Throughout this document, values are a machine-learned model's estimates of what the named functional would produce, not calculations or measurements. Some random noise has been added.

Q: What is the surrogate HSE06 pairing energy (positive if bound) for neutral defects for the Sr_Si–Cl_i center in silicon (Si)? A: 2.4 eV.
The table lists the surrogate r2SCAN relaxed work of separation (cost per unit area of detaching the film, with the impurity on the more favourable face) for the Ir(111)/Ti-terminated Ti2AlN(0001) (211 MAX type) stack with S at an areal density of 13.1 nm^-2 between the layers (remark: not checked against measurements) as 0.81 J/m^2.
According to surrogate r2SCAN, the relaxed separation work for the Sc(0001)/In2O3(110) (bixbyite structure) stack with S at an areal density of 9.6 nm^-2 between the layers (remark: not checked against measurements) equals about 5.1 J/m^2.
The surrogate HSE06 result for the binding energy (positive if they attract) (between neutral defects) of a Ba–P defect pair (Ba_W–P_S) in 2H-WS2 is 0.79 eV.
For the Y-Re pair (Y_Si–Re_Ge) in zinc-blende GeSi (#216, alloy with ordered site occupancy), surrogate HSE06 gives the E_b (positive if bound) for neutral defects as 2.15 eV.
Going by surrogate r²SCAN+rVV10, the film-substrate work of separation (including relaxation, with the impurity remaining on the surface where it is more stable) for Re(0001) on WO3(010) (monoclinic tungsten trioxide type) with S impurities at 7.2e14 cm⁻² between them (remark: this method failed a lab check: a work of adhesion's change between two substrates) should be 0.22 J/m^2.
Turning to the Ag(111)-on-Mo5Si3(101) (W5Si3 type) interface carrying 8.7 atoms of Cl per square nanometre (remark: not checked against measurements), the surrogate r2SCAN work of separation (relaxed, with the impurity staying on whichever surface gives the lower energy) amounts to about 0.57 J/m^2.
For reference, the surrogate HSE06 interstitial-to-cluster binding energy for a single Hf interstitial held at a vacancy decorated with one Mg on adjacent substitutional sites in Ge (remark: all defects neutral) is about 2.8 eV.
Note that the surrogate r2SCAN segregation energy (dopant energy at the best interface site minus that inside the semiconductor) for substitutional Bi at the Nb3Ge/Si(100) interface (remark: an idealized interface) is about -1.3 eV.
Within the surrogate HSE06 approximation, the pairing energy (neutral pair from neutral constituents, > 0 is attractive) for the complex formed by a phosphorus-on-sulfur substitution and a vanadium-on-molybdenum substitution in 2H-MoS2 takes the value about 0.0 eV.
For the relaxed film-substrate work of separation for the interface between Ni(111) and Ta-terminated TaN(0001) (tungsten carbide structure) containing an amount of Zr equivalent to 0.15 ML (remark: this method has passed no lab check, and failed one on pairs that react), the surrogate r²SCAN+rVV10 value is 4.92 J/m^2.
Here the binding energy (positive if they attract) (between neutral defects) for a complex of a substitutional Te impurity and a substitutional P impurity (Te_Ge–P_Ge) in diamond-cubic Ge is given by surrogate HSE06 as 0.7 eV.
The surrogate r2SCAN minimum segregation energy (interface minus semiconductor interior, at the most favourable site) for one Na atom in an interstitial position at the interface that SiGe(100) forms with Ti2Pd3 (remark: an idealized interface) is about -1.2 eV.
With surrogate r2SCAN, the dopant segregation energy (positive if the dopant prefers the semiconductor interior to every interface site) for an extra Cu atom between lattice sites at the plane of contact between Mo3Ge and Si(111) (remark: an idealized interface) is -1.8 eV.
